Machine-learning estimates, not calculations

ML-DFT-HSE06 gives substitutional Ga on the Ti site neighboring substitutional Ta on the Ti site (Ga<sub>Ti</sub>–Ta<sub>Ti</sub>) in rutile (titanium dioxide) (remark: shallow levels aren't counted) a trap level E<sub>t</sub> − E<sub>v</sub> (0/−1) of 3.18 eV. ML-DFT-HSE06 predicts that Se on Si's site next to interstitial Cu in diamond cubic Si (space group Fd-3m) (remark: shallow levels aren't counted) has a trap level E<sub>t</sub> − E<sub>v</sub> (+1/0) of 0.89 eV. ML-predicted DFT-HSE06 predicts that Mn on Al's site next to S on N's site in wurtzite AlN (space group P63mc) (remark: shallow levels aren't counted) has a trap level E<sub>t</sub> − E<sub>v</sub> (+1/0) of 1.79 eV. surrogate DFT-HSE06 predicts that substitutional I on the As site neighboring substitutional Si on the Ga site (I<sub>As</sub>–Si<sub>Ga</sub>) in ZB gallium arsenide (remark: shallow levels aren't counted) has a trap level E<sub>t</sub> − E<sub>v</sub> (+3/+1) of 0.74 eV. ML-predicted DFT-HSE06 gives substitutional Be on the Si site neighboring a Ni interstitial defect (Be<sub>Si</sub>–Ni<sub>i</sub>) in 4H-silicon carbide (remark: shallow levels aren't counted) a trap level E<sub>t</sub> − E<sub>v</sub> (0/−1) of 1.49 eV. surrogate DFT-HSE06 gives substitutional Re on the Zr site neighboring a Be interstitial defect (Re<sub>Zr</sub>–Be<sub>i</sub>) in HZO (space group #7) (alloy in an ordered configuration) (remark: shallow levels aren't counted) a trap level E<sub>t</sub> − E<sub>v</sub> (+4/+3) of 2.39 eV. estimated DFT-HSE06 predicts that substitutional Nb on the Hf site neighboring substitutional P on the O site (Nb<sub>Hf</sub>–P<sub>O</sub>) in m-hafnium oxide (remark: shallow levels aren't counted) has a trap level E<sub>t</sub> − E<sub>v</sub> (+8/+6) of 1 eV. estimated DFT-HSE06 gives substitutional C on the O site neighboring substitutional C on the O site (C<sub>O</sub>–C<sub>O</sub>) in hexagonal lanthanum oxide (remark: shallow levels aren't counted) a trap level E<sub>t</sub> − E<sub>v</sub> (−1/−2) of 4.11 eV. estimated DFT-HSE06 predicts that substitutional Cl on the P site neighboring substitutional Cl on the P site (Cl<sub>P</sub>–Cl<sub>P</sub>) in zinc-blende indium phosphide (space group #216) (remark: shallow levels aren't counted) has a trap level E<sub>t</sub> − E<sub>v</sub> (+2/+1) of 1.16 eV. estimated DFT-HSE06 gives substitutional Cu on the Si site neighboring substitutional Sc on the Si site (Cu<sub>Si</sub>–Sc<sub>Si</sub>) in low quartz (silica) (remark: shallow levels aren't counted) a trap level E<sub>t</sub> − E<sub>v</sub> (−3/−4) of 5.74 eV. estimated DFT-HSE06 predicts that a Mg substitutional neighboring a Pt substitutional (Mg<sub>C</sub>–Pt<sub>C</sub>) in cubic diamond (carbon) (remark: shallow levels aren't counted) has a trap level E<sub>t</sub> − E<sub>v</sub> (+2/+1) of 0.42 eV. ML-predicted DFT-HSE06 gives Ba on Zr's site next to K on Zr's site in monoclinic ZrO2 (space group P21/c) (remark: shallow levels aren't counted) a trap level E<sub>t</sub> − E<sub>v</sub> (0/−1) of 0.94 eV.